Surrogate-model predictions

| formula | space group | case | functional | remark | result |
|---|---|---|---|---|---|
| β-Ga2O3 | C2/m | interstitial Cu next to interstitial Ni | ML-HSE06 | shallow levels aren't counted | depth of the +2/+1 level below the CBM 1.34 eV |
| α-quartz SiO2 | - | vacancy of Si next to interstitial Cu | ML-predicted HSE06 | - | binding energy (positive if they attract) (Fermi level at the conduction band's bottom) 1.54 eV |